Estimates, from a fitted model

# ML-estimated band-gap energy [eV]; ML-estimated temperature of fusion [K]
NaYbO₀.₂Se₁.₈ 1.92, 1480
Rb2TlSbBr6 2.09, 725
Zn0.75Cu0.25Hg3Se2Cl4 2.08, 737
KSb₃P₂S₁₀ 2.22, 793
Gd₀.₄Y₀.₆VO₄ 3.63, 1965
Sr₂ZnP₂ (Cmc2₁, No. 36) 1.69, 1536
Ge2Ru 0.36, 1514
Zr₀.₉₇Hf₀.₀₃O₂ 5.32, 2785